orthorhombic La$_2$Al$_3$SiAs$_3$ (Cmc2$_1$, #36) by ML-r2SCAN+rVV10 => shear modulus 42.2 GPa
La3ScAl16Ga12 (P1) by ML-r2SCAN meta-GGA => resistivity at 300 K 37.2 μΩ cm
a-Fe$_{86}$Si$_{14}$ (density 3.299 g/cm³) by ML-r2SCAN meta-GGA (remark: a learned potential made the glass) => static dielectric constant 13.6
tetragonal SrMg$_3$SiN$_4$ (I4$_1$/a, #88), Al-for-Si substitution by ML-r2SCAN with HSE06 band edges (remark: further charges may be stable) => transition level above valence band (0/-1) 0.67 eV
orthorhombic (NO$_2$)HfF$_6$ (131) surface (Cmmm, #65) by ML-r2SCAN+rVV10 => surface energy 0.31 J/m2
Ba2ZnTeO6 (Fm-3m), (210) surface by ML-GGA-PBEsol => ionization potential 4.51 eV
orthorhombic La$_7$S (310) surface (Cmcm, #63) by ML-r2SCAN meta-GGA => surface energy 0.73 J/m2
Na4CaBeF8 (I4/mmm) by ML-r2SCAN meta-GGA => hole mass 7.0 m_e
cubic Au$_2$Ru$_2$O$_7$ (Fd$\bar{3}$m, #227) by ML-r2SCAN meta-GGA => shear modulus 93 GPa
pyrite-type OsSe$_2$ (110) surface by ML-r2SCAN meta-GGA => surface energy 1.58 J/m2
monoclinic BiCrAsO$_6$ (C2, #5) by ML-r2SCAN and HSE06 => electronic permittivity 5.65
monoclinic LiAlInAgHg$_2$Se$_6$ (C2/c, #15) by ML-HSE06 hybrid DFT => estimated band gap 1.28 eV
crystalline Mo$_3$TaC$_4$–HfO$_2$ interface by ML-r2SCAN meta-GGA (remark: a learned potential made the glass) => unrelaxed work of separation 1.53 J/m²
Y$_{0.8}$Ga$_{0.2}$O$_{1.5}$ on top of GaN by ML-r2SCAN with hybrid band edges (remark: a learned potential made the glass; this method failed a lab check) => electron barrier 1.26 eV
B3O3N (R32), N and O on each other's sites, charge: 0 by ML-r2SCAN meta-GGA => energy to exchange two nearby atoms 1.18 eV
In$_{0.125}$Ga$_{0.875}$As$_{0.1875}$Sb$_{0.8125}$–AlSb$_{0.8125}$As$_{0.1875}$ heterointerface (substrate: GaAs(110)) by ML-HSE06 + spin-orbit coupling (remark: this method failed a lab check) => electron barrier from the first layer into the second -0.06 eV
Fm-3m Co2MnSi(111) on R-3m LiCoO2(0001) by ML-r2SCAN+rVV10 (remark: this method failed a lab check) => work of separation 2.23 J/m²
orthorhombic Sr$_2$PbGe$_2$ (Cmmm, #65), Ge and Pb on each other's sites, charge: 0 by ML-r2SCAN meta-GGA => energy to exchange two nearby atoms 0.54 eV
Ibam Na3AgO2(110) on P63/mmc InSe(0001), fit 2 by ML-r2SCAN+rVV10 (remark: this method failed a lab check) => work of separation 0.37 J/m²
melt-quenched amorphous Y$_2$O$_3$-doped TiO$_2$ (11.7 mol% Y$_2$O$_3$) by ML-r2SCAN meta-GGA (remark: a learned potential made the glass) => static dielectric constant 28.7
CaPtO$_3$ (010) (Cmcm) with a TmNiSb (110) (F$\bar{4}$3m) overlayer by ML-r2SCAN+rVV10 with HSE06 band edges (remark: 4f levels left out) => valence offset (film less substrate) 2.06 eV
BaLa2Zn (P4/mmm), (001) surface by ML-r2SCAN+rVV10 => surface energy 0.48 J/m2
NaGaZrO4 (Pmc21), (110) surface by ML-r2SCAN meta-GGA => surface energy 1.07 J/m2
β-Ga$_2$O$_3$–β-AlGaO$_3$ heterointerface (substrate: β-Al$_{1.5}$Ga$_{0.5}$O$_3$(010)) by an ML model of a dielectric-dependent hybrid + spin-orbit coupling (remark: this method failed a lab check) => electron barrier from the first layer into the second 1.19 eV
rhombohedral Mn$_2$S$_3$ (R$\bar{3}$m, #166) by ML-r2SCAN+rVV10 => shear modulus 25.0 GPa
triclinic CuNbO$_3$ (010) surface (P$\bar{1}$, #2), from the bulk band edges by ML-r2SCAN+U => ionization potential 5.88 eV
trigonal Sc$_2$CH$_2$ (P$\bar{3}$m1, #164), neutral C vacancy, at the C-rich extreme by ML-r2SCAN meta-GGA => formation energy 0.87 eV
trigonal OMgAl (P3m1, #156) by ML-r2SCAN meta-GGA => plasma frequency 5.61 eV
Sr4NpTa3V4O24 (P21/c), at 300 K by ML-r2SCAN meta-GGA => isotopically pure lattice thermal conductivity 1.38 W/(m K)
Ge–Cd$_{0.5625}$Mg$_{0.4375}$S$_{0.6875}$Te$_{0.3125}$ heterointerface (substrate: GaAs(001)) by ML-HSE06 + spin-orbit coupling (remark: this method failed a lab check) => hole barrier from the first layer into the second 1.17 eV
MgZn2CdIn2Se5S2 (Cm) by ML-r2SCAN+rVV10 => shear modulus 20.2 GPa
melt-quenched amorphous In$_{56}$Se$_{37}$Ge$_7$ by ML-r2SCAN meta-GGA (remark: a learned potential made the glass) => static dielectric constant 27.0